Machine-learning estimates, not calculations

- tetragonal TiAl (001)/tetragonal Pb₂ZrTiO₆ (100) [perovskite (110)] stack: estimated r2SCAN+rVV10 (remark: this method failed a lab check: work of separation) work of separation 3.13 J/m²
- TiC (001) covered by CuZn (110): estimated r2SCAN+rVV10 (remark: this method has passed no lab check, and failed one on pairs that react) work of separation 2.26 J/m²
- LiF (001) covered by Pb (001): estimated r2SCAN+rVV10 (remark: this method failed a lab check: a work of adhesion's change between two substrates) work of separation 0.23 J/m²
- cubic BP (110)/hexagonal CaP (101̄0) stack: estimated r2SCAN+rVV10 work of separation 1.65 J/m²
- cubic NiAl (110)/cubic LaZn (100) stack: estimated r2SCAN+rVV10 work of separation 2.5 J/m²
- P4/nmm HfSiS(001) on Fd-3m YPt2(110): estimated r2SCAN+rVV10 work of separation 1.23 J/m²
- cubic Mo (110)/cubic Ni (100) stack: estimated r2SCAN+rVV10 work of separation 5.11 J/m²
- cubic InP (110)/rhombohedral KDyS₂ (101̄4) stack: estimated r2SCAN+rVV10 work of separation 0.59 J/m²